A fitted model's guesses for materials that may not exist

amorphous Al69B23Mo8 oxynitride with 23% N; ML-r²SCAN+rVV10 (remark: a learned potential made the glass); Young's modulus 148 GPa
a-C70Ge22H8 (ρ = 2.452 g/cm³); ML-r²SCAN+rVV10 (remark: a learned potential made the glass); Young's modulus 214 GPa
a-Si30C27O5H38 (at.%, ρ = 2.116 g/cm³); ML-r²SCAN+rVV10 (remark: a learned potential made the glass); Young's modulus 108 GPa
a-SiO2–SnO2–Al2O3 (54.4 mol% SiO2, 43.1 mol% SnO2, 2.6 mol% Al2O3); ML-r²SCAN+rVV10 (remark: a learned potential made the glass); Young's modulus 78 GPa
amorphous Si94B6 at 2.224 g/cm³; ML-r²SCAN+rVV10 (remark: a learned potential made the glass); Young's modulus 113 GPa
a-Sn14Ge61Se25 (at.%); ML-r²SCAN+rVV10 (remark: a learned potential made the glass); Young's modulus 54 GPa
amorphous Si63Cu37 oxide; ML-r²SCAN+rVV10 (remark: a learned potential made the glass); Young's modulus 61 GPa
a-Mo90N10 (ρ = 2.351 g/cm³); ML-r²SCAN+rVV10 (remark: a learned potential made the glass); Young's modulus 208 GPa